a-SiO₂/TlO_x/a-HfO₂ (10.9×10¹⁴ Tl atoms/cm² in the interlayer) by ML-r2SCAN meta-GGA (remark: a learned potential made the glass; this method failed a lab check; the HfO2 is largely crystalline) → threshold-voltage change (ΔVTH) -1.157 V
cubic La₄CoIr (No. 217) by ML-r2SCAN meta-GGA → formation energy -0.29 eV atom⁻¹